# A fitted model's guesses for known or invented materials (not first-principles results)

With ML-DFT (r2SCAN), we obtain for amorphous TiO2–ZrO2–Ta2O5–MgO (41.6 mol% TiO2, 30.3 mol% ZrO2, 12.4 mol% Ta2O5, 15.7 mol% MgO) (remark: a learned potential made the glass) a zero-frequency dielectric constant of 22.8. With ML-DFT (r2SCAN), we obtain for amorphous Sr71Cr29 oxide (remark: a learned potential made the glass) a zero-frequency dielectric constant of 12.8. With ML-DFT (r2SCAN), we obtain for amorphous B2O3–SiO2–BaO (44.9 mol% B2O3, 30.4 mol% SiO2, 24.6 mol% BaO) (remark: a learned potential made the glass) a zero-frequency dielectric constant of 6.12. Calculations on amorphous Si66Ca34 oxynitride with 50% N with ML-DFT (r2SCAN) (remark: a learned potential made the glass) yield a zero-frequency dielectric constant of 9.9.